A fitted model's guesses for known or invented materials.

We ran ML-r²SCAN on orthorhombic Bi2CdSiTe6 [Pbcn] (T/K = 300) and found that its median lifetime (heat carriers) is 13.0 ps.